Estimates, from a fitted model

Columns: ML-estimated elastic constant C12 [GPa]; ML-estimated melting temperature [K]; ML-estimated enthalpy of formation [eV/atom]
YbAlGe$_{2}$ = 42.1, 1215, -0.53
Dy3Fe29Si4B10 = 102, 1686, -0.33
Se$_{0.9975}$B$_{0.0025}$ = 6.5, 468, 0.03
EuSn$_{3}$F$_{11}$ = 17.4, 772, -2.90
Hf0.86Y0.14O1.909 = 133, 2461, -3.85
Tb2P3As = 46.8, 1644, -1.16
FeAlCu$_{2}$ = 120, 1238, -0.13
EuFH (P4/nmm) = 36.2, 1325, -2.46
YCo = 59, 1379, -0.17
V0.15Ti0.85C0.91 = 123, 2956, -0.93
Ti0.96Yb0.04 = 75, 1721, -0.03
SmPrO$_{3}$ = 103, 2430, -3.76
YGeP$_{4}$ = 41.7, 1279, -0.62
Gd$_{5}$Ni$_{3}$ = 40.0, 1096, -0.30
Al$_{0.768}$Ag$_{0.032}$Co$_{6.32}$W$_{0.88}$ (Pm$\bar{3}$m) = 173, 1547, -0.08
LuNi = 73, 1466, -0.44